We used a machine-learned model to estimate what the named method would give for every value below; these are not calculations or measurements. Some random noise has been added.

Density functional theory with estimated r2SCAN puts the relaxed separation work for the Au(111)/C40-type TaSi2(10-11) junction incorporating a sheet density of 9.0e14 Mn atoms per cm² (remark: not checked against measurements) at about 2.08 J/m².
For an interface between amorphous CaO and Si(001) containing the C_i defect (remark: an idealized interface; a learned potential made the glass), the dopant segregation energy (positive if the dopant prefers the semiconductor interior to every interface site) at the estimated r2SCAN level of theory is -0.6 eV.
For interstitial Ru held at a dopant-vacancy complex of composition BeV in silicon, the trapping energy (energy released when the neutral cluster binds one more neutral interstitial) expected from estimated HSE06 is 4.2 eV.
At the estimated HSE06 level, the attachment energy (one extra neutral interstitial joining a neutral cluster, positive if bound) for the complex formed when one Mo atom in an interstitial position joins a monovacancy with three B substituted in its first shell in silicon is 3.7 eV.
Property: binding energy (drop in energy from two distant neutral defects to one neutral pair); system: the 1NN complex of an interstitial Na atom with an interstitial Sc atom in zinc-blende ZnS; estimated HSE06 value: 1.0 eV.
Here the bulk-to-interface transfer energy (dopant energy at the best interface site minus that in the semiconductor) for substitutional Zn sitting between the ErAu film and the Si(111) surface (remark: an idealized interface) is given by estimated r2SCAN as about -1.9 eV.
When the BiV cluster in Si after capturing the Hf_i defect is treated with estimated HSE06, the trap binding energy (last interstitial only, all species neutral, positive if trapped) is about 2.82 eV.
Note that the estimated HSE06 binding energy (separated minus paired, all defects neutral) for substitutional N on the O site next to interstitial Na in α-Al2O3 is about 4.9 eV.
This section concerns the Ta interstitial at the junction of ZrGa2 and Ge(001) (remark: an idealized interface), whose bulk-to-interface segregation energy in estimated r2SCAN is -3.4 eV.
The estimated r2SCAN data give the relaxed separation energy per unit area for BaWO4(001) (scheelite structure) covered first with an amount of P equivalent to 2/3 ML and then with Rh(001) (remark: not checked against measurements) as 0.10 J/m².
